Values estimated by a neural network for materials that may not exist

ML-r²SCAN+rVV10 run on Hg₂SrAs₂ (space group P3̄m1), neutral strontium vacancy, Sr-rich chemical potentials finished: formation energy = 4.1 eV
ML-r²SCAN run on Sn₂Cd₅Ge₃N₁₀ (space group Pmc2₁), neutral nitrogen vacancy, N-rich chemical potentials finished: formation energy = 0.4 eV
ML-r²SCAN run on AlVN2 (space group P4/mmm), neutral N vacancy, N-rich finished: formation energy = 2.3 eV
ML-r²SCAN run on Ga₉Ni₂Ba (space group P6/mmm), neutral barium vacancy, Ba-rich chemical potentials finished: formation energy = 2.2 eV
ML-r²SCAN+rVV10 run on Zn₂MgSe₃ (space group Cc), neutral selenium vacancy, Se-rich chemical potentials finished: formation energy = 4.0 eV
ML-r²SCAN+rVV10 run on ScLiPo₂ (space group P3̄m1), neutral polonium vacancy, Po-rich chemical potentials finished: formation energy = 3.1 eV
ML-r²SCAN+rVV10 run on W₃Se₂S₄ (space group P6̄m2), neutral tungsten vacancy, W-rich chemical potentials finished: formation energy = 5.9 eV
ML-r²SCAN+U run on Bi₄SrO₇ (space group P6₃/m), neutral bismuth vacancy, Bi-rich chemical potentials finished: formation energy = 5.0 eV